ML estimates for real and hypothetical materials (not simulated directly)

crystal; functional; remark; ΦBn [eV]
Ag (100) contact on GeSb₂Te₄ (0001); ML-r2SCAN+rVV10 with HSE06 band edges; this method failed a lab check; -0.16